Approximate values from a learned model for materials that may not exist (not calculations):

Formula; Symmetry; Case; Theory; Remark; Result
BiRb2Tl; #11; -; ML-r2SCAN+rVV10; without LO-TO splitting; highest phonon wavenumber at q = 0 (without LO–TO splitting) 128 cm-1
Sn; I41/amd; dilute Co solute; ML-r²SCAN; -; E_sol relative to the pure solute element 1.30 eV
Ag alloyed with Br (T = 700 K); -; -; ML-r²SCAN; -; GB segregation free energy -0.51 eV
B2ClO6Sr2Y; #11; -; ML-r²SCAN; -; electronic part of the relative permittivity (εel) 2.95
CdZnTe2(001) contacted by Pd3Sn; -; -; ML-r2SCAN with HSE06 band edges; this method failed a lab check; ΦBn 0.71 eV
MgZn3Sn2O8; P42/mbc; -; ML-HSE; -; ΔHf -1.77 eV per atom
Ga4GeS7 (1 0 1); #7; from the bulk band edges; ML-r²SCAN; -; ionisation energy 6.32 eV
Ca2InNbO6 (1 1 0); #225; from the bulk band edges; ML-r²SCAN; -; ionisation energy 6.62 eV
InGaP (In content 87.5%)/In0.3125Al0.1875Ga0.5As heterojunction on a (001) AlAs0.375Sb0.625 substrate; -; -; ML-HSE06 + spin-orbit coupling; this method failed a lab check; band offset VBM(In0.875Ga0.125P) − VBM(In0.3125Al0.1875Ga0.5As) -0.34 eV
ordered Mg0.125Cd0.875Te; #216; Li substituting for Mg; ML-r2SCAN+rVV10 with HSE06 band edges; further charges may be stable; (0/-1) defect level above the top of the valence band 0.07 eV
B8C4O24Sb3Ta; #194; -; ML-r2SCAN+rVV10; without LO-TO splitting; highest phonon wavenumber at q = 0 (without LO–TO splitting) 1974 cm-1
Al12Ba3Se20; #31; vacant Se site, under the most favorable growth conditions for the defect; ML-r2SCAN+rVV10 with HSE06 band edges; further charges may be stable; E_form (EF at midgap) 1.31 eV